Estimates, from a fitted model

For each compound: ML-estimated Debye temperature [kelvin]; ML-estimated highest phonon frequency ω_max [cm⁻¹]; ML-estimated volume per atom [Å³/atom]
Ag3S2Pd, 174 299 18.03
Cr2Mg3H6P6N18, 642 2264 10.45
LuB2Ir, 387 753 12.06
NdTiNbVAs, 284 316 18.93
cobalt iron chromium germanide Co1.2Fe0.8CrGe, 369 259 11.88
Lu-Ni-Pt compound LuNi2Pt5, 264 239 15.00
Ge1.955Sb1.865Te4.648Be0.1Pb0.432, 180 223 29.6
Lu-Al-Ag compound LuAlAg4, 239 248 18.28
palladium platinum rhodium carbide Pd0.97Pt0.03Rh3C, 342 567 12.52
Na0.45Ca0.55Cu3Ru4O12, 525 679 10.15
zinc silver oxide ZnAg2O2, 215 565 13.83
N3Sb14, 200 408 26.3
CuAs1.2S0.8 (P4/nmm), 280 355 19.27
YbCu4Si, 298 348 14.19
Co(SnO)3 (P21), 291 585 16.39
YMn2GeC, 408 598 14.51
SbAuS2, 167 341 22.9
Sc-Al-Pd compound ScAlPd2, 281 277 15.90
Rh0.9Sb0.252Ta0.588Se, 255 277 18.14
LaMo2Si2C, 425 588 16.23
TaFe1.23Se0.3Te2.7 (P2_1/m), 184 260 23.7
praseodymium zinc oxide PrZn2O4, 400 660 12.76
InPO3, 277 1032 14.61
Rb3AsS2Se2, 149 404 33.0